A machine-learned model estimated all of the following values to approximate the stated functional; they are not calculations or measurements. Some random noise has been added.

Within ML-estimated HSE06, the binding energy for TiO2 (P42/mnm) with the Br_O substitutional defect sitting right next to substitutional Hf on the Ti site (remark: all defects neutral) comes to 0.8 eV.
Density functional theory with ML-estimated HSE06 puts the interstitial trapping energy (energy before capture minus energy after, neutral charge states throughout) for a complex of one vacancy and four P on adjoining lattice sites in silicon after capturing interstitial H at 1.8 eV.
If you need the interfacial dopant segregation energy for a single Nb interstitial at the buried interface of amorphous In0.8Nb0.2O1.7-covered Si(001) (remark: an idealized interface; a learned potential made the glass), ML-estimated r2SCAN gives about -0.6 eV.
With exchange and correlation described by ML-estimated HSE06, the defect-defect binding energy for one Cl atom in place of a host O atom next to the Sb_Mg substitutional defect in MgO (Fm-3m) (remark: all defects neutral) is 0.1 eV.
ML-estimated r2SCAN+rVV10 relaxed separation work for the Cu(111)-on-rock salt-type ZrN(110) interface carrying S impurities at 6.8e14 cm⁻² (remark: this method has passed no lab check, and failed one on pairs that react): 1.59 J/m2.
Based on ML-estimated r2SCAN, the solute segregation energy (energy with the dopant at its preferred interface site less that with it in the semiconductor) for a substitutional Te atom at the interface of Si(001) with an overlayer of NiSb (NiAs type) (remark: an idealized interface) is estimated at -2.26 eV.
ML-estimated r2SCAN relaxed work of separation (impurity left on the energetically preferred surface) for the interface between Pd(001) and ZrO2(101) (tetragonal zirconia structure) containing Cl at an areal density of 4.4 nm^-2 (remark: not checked against measurements): 0.00 J/m².
